# Output of a DFT surrogate for possibly hypothetical materials

Crystal	Space group	System	Functional	Remark	Result
Sm2ZnPd	Cmme, no. 67	-	ML-r2SCAN	-	shear modulus 22.3 GPa
Sr3Y8In15Cu4Se2	I4mm, no. 107	-	ML-r2SCAN	-	predicted band gap 0.00 eV
Y4GaSiF15	P-1	-	ML-r2SCAN	-	electron effective mass 2.76 electron masses
Ba3P4 (110)/B (10-11) stack	-	-	ML-r2SCAN+rVV10 with HSE06 band edges	-	valence offset (film less substrate) -0.26 eV
Ca2PdO3 (001) surface	Immm, no. 71	-	ML-r2SCAN	-	ionization energy 3.38 eV
Mn3MoN4 (100) surface	Pmn21, no. 31	-	ML-r2SCAN	-	ionization energy 4.10 eV
Nb3Se2S4	P42/n	(110) surface	ML-PBEsol	-	work function 5.11 eV
CrI3 homobilayer	-	-	ML-r2SCAN+rVV10	this method failed a lab check	work of separation 0.212 J/m²
Ni2TaGa	Fm-3m	(110) surface	an ML model of the study of adsorption in HSE06+D4 (starting from r2SCAN+rVV10's structures)	-	adsorption energy of H by HSE06+D4 -1.05 eV
P-3m1 Ag2F(01-11) on P63/mmc SrCuAs(11-20)	-	-	ML-r2SCAN+rVV10 with HSE06 band edges	this method failed a lab check	electron barrier 0.61 eV
Sr2AgZn (100) surface	Amm2, no. 38	-	an ML model of the study of adsorption in HSE06 (starting from r2SCAN's structures)	-	adsorption energy of CO by HSE06 -0.83 eV
a-In10Si12B30Se48 (at.%)	-	-	ML-r2SCAN	a learned potential made the glass	static dielectric constant 11.0
a-B86Si11N3 (density 2.153 g/cm³)	-	-	ML-r2SCAN+rVV10	a learned potential made the glass	formation energy 0.24 eV/atom
TaRh3	P63/mmc, no. 194	-	ML-PBEsol + spin-orbit coupling	-	phonon-limited resistivity at 300 K 15.6 μΩ cm
ordered Ga0.2In0.8N	R3m, no. 160	-	ML-r2SCAN+rVV10	-	bulk modulus 151 GPa
Sn	R-3m, no. 166	-	ML-r2SCAN+rVV10	-	mean linear thermal expansion at 300 K 11.9 ppm/K
Zn on AlGaN2(0001)	-	-	ML-r2SCAN	-	interface energy 1.08 J/m²
ML GaTe/CoSi2 (111) interface	-	-	ML-r2SCAN+rVV10	-	unrelaxed work of separation 0.33 J/m²
InAg2Zn6	P63/mcm, no. 193	-	ML-r2SCAN	-	plasma frequency 6.48 eV
Na2Ta4O11	R-3c, no. 167	point defect N(O)	ML-r2SCAN with HSE06 band edges	further charges may be stable	transition level above valence band (+1/0) 1.71 eV
amorphous Ge38Sb16Se31Te15	-	-	ML-r2SCAN+rVV10	a learned potential made the glass	formation energy -0.04 eV/atom
Cu2SeS2 (201) surface	C2/m, no. 12	-	ML-r2SCAN	-	surface energy 0.19 J/m²
crystalline Zr3TaN4 on amorphous ZrO2	-	-	ML-r2SCAN	a learned potential made the glass	unrelaxed work of separation 1.98 J/m²
Ni2PdSb3	C2221	-	ML-r2SCAN+rVV10	-	formation energy -0.26 eV per atom
InP/In0.125Ga0.875As0.5625P0.4375 on Al0.5Ga0.5As(001)	-	-	ML-HSE06 + spin-orbit coupling	this method failed a lab check	hole barrier from the first layer into the second -0.13 eV
Y4Ga2Ge5	P2/m, no. 10	-	ML-r2SCAN	-	plasma frequency 3.64 eV
Sc3Os2C2	R-3m, no. 166	-	ML-r2SCAN	-	predicted band gap 0.00 eV
Na5Pd19Hg12	P-62m	-	ML-r2SCAN	-	shear modulus 28.6 GPa
BaGe0.5Sn0.5O3/CaHfO3 heterostructure, strained to Ca0.5Pb0.5HfO3 (001)	-	-	an ML model of a dielectric-dependent hybrid + spin-orbit coupling	this method failed a lab check	hole barrier from the first layer into the second 0.14 eV
CdIn3SbSe4	R-3, no. 148	-	ML-HSE06 with spin-orbit coupling where it matters, over all directions	-	electron effective mass 0.146 electron masses
a-HfO2/crystalline Nb3AlN4 interface	-	-	ML-r2SCAN	a learned potential made the glass; this method failed a lab check	effective work function 4.03 eV
NaF (100)/SrZn2P2 (0001) stack	-	-	ML-r2SCAN+rVV10 with HSE06 band edges	-	valence offset (film less substrate) -5.21 eV